# Approximate values from a learned model for possibly hypothetical materials (not calculations)

Within ML-r2SCAN, quasi-harmonic to first order, NaGaP [P-3m1, trigonal] is found to have a r2SCAN-calculated average linear thermal expansivity at room temperature of 20 ppm/°C.
Within ML-r2SCAN, CuNiBPd4 [C2/m, monoclinic] is found to have a formation energy from the elements of -0.1 eV/atom.
Within ML-HSE06, vanadium on the tin site in Sn3P4 [P-43m, cubic] (remark: further charges may be stable) is found to have an acceptor level (-1/0) above Ev of 0.4 eV.
Within ML-HSE06, a vacant iodine site in TlRe3S4I2 [P-1, triclinic] (remark: further charges may be stable) is found to have a donor level (0/+1) above Ev of 1.3 eV.
MnIr4Ge3 [R-3m, rhombohedral] was studied in ML-r2SCAN, where its formation energy from the elements equals -0.2 eV/atom.
Within ML-r2SCAN with HSE06's shift, amorphous Bi2O3-doped ZrO2 (17.6 mol% Bi2O3) (remark: a learned potential made the glass; this method failed a lab check) is found to have a predicted Eg (Tauc) of 3.9 eV.
Within ML-HSE06, InZnSiO3(OH) [P212121] is found to have a clamped-ion dielectric permittivity ε(∞) of 3.2.
Li2TaNbO6 [R3] was studied in ML-r2SCAN, where its average linear thermal expansion coefficient at room temperature equals 12 ppm/°C.